Rough figures, taken from calculations and perturbed at random

approximate HSE06 gives the Y_Hf-Zr_Hf complex in monoclinic HfO2 a complex binding energy, Y_Hf(0) + Zr_Hf(0) → Y_Hf–Zr_Hf(0) of 0.09 eV.